1. GaP(110)/Dy2O3(110) stack: ML-r²SCAN+rVV10 with HSE06 band edges (remark: 4f levels left out) valence-band offset (GaP minus Dy2O3) 2.94 eV
2. hexagonal Ba3(PrO3)P (P63/mmc, #194), P_O, in the growth limit that most favours this defect: ML-r²SCAN with HSE06 band edges (remark: further charges may be stable) midgap formation energy 2.18 eV
3. CaHfWO6 (P-31c), at 300 K: ML-r2SCAN κ_lat without phonon-isotope scattering 4.3 W m-1 K-1
4. SrMgAl4C4 (P2/m): ML-r²SCANh ΔHf -0.19 eV per atom